ML-DFT (r2SCAN) predicts that Sr<sub>4</sub>Ga<sub>6</sub>O<sub>13</sub> [I-43m] (evaluated at temperature T = 300 K) has an isotopically pure lattice thermal conductivity of 2.31 W/m·K.
an ML model of a dielectric-dependent hybrid + spin-orbit coupling predicts that K0.5Na0.5TaO3/SrZrO3 on LaScO3(001) (remark: this method failed a lab check) has a conduction band offset (SrZrO<sub>3</sub> relative to K<sub>0.5</sub>Na<sub>0.5</sub>TaO<sub>3</sub>) of 1.75 eV.